Estimates, from a fitted model

Columns: ML-estimated band gap [eV]; ML-estimated Debye characteristic temperature [K]; ML-estimated formation enthalpy [eV atom⁻¹]; ML-estimated mean atomic volume [Å³]
Al<sub>0.9</sub>Ga<sub>0.1</sub>As<sub>0.73</sub>Sb<sub>0.27</sub> = 1.7, 351, -0.47, 24.3
MnCu<sub>2</sub>O<sub>3</sub> = 1.1, 358, -1.2, 10.73
Na2TeWS6 = 2.0, 192, -0.66, 24.6
CuGa0.9In0.1S2 = 2.3, 340, -0.73, 19.04
Cs0.5Rb0.5YbS2 = 2.8, 220, -2.0, 27.1
KY<sub>0.83</sub>In<sub>0.17</sub>Te<sub>2</sub> = 2.0, 183, -1.4, 35.0
RbSrCl3 = 7.6, 197, -2.6, 33.1
V<sub>3</sub>GeS<sub>6</sub> = 0.46, 369, -0.9, 17.50
Ge0.99Li0.01 = 0.73, 345, -0.01, 22.8
MoInAs<sub>3</sub> = 0.50, 269, -0.22, 20.8
La<sub>5</sub>P<sub>2</sub>S<sub>8.25</sub>Br<sub>3</sub>O<sub>0.75</sub> = 3.0, 239, -1.9, 24.9
K4RbIO6 = 3.2, 286, -1.5, 17.92
MoTe1.99Ge0.01 = 0.9, 202, -0.30, 25.0
RhSbSe<sub>4</sub> = 0.9, 210, -0.37, 22.9
Sn<sub>3</sub>Ag<sub>2</sub>BiCs<sub>6</sub>F<sub>23</sub> = 4.2, 201, -2.6, 18.99
Cu<sub>2</sub>CdGeS<sub>1.13</sub>Se<sub>2.87</sub> = 1.5, 244, -0.43, 22.1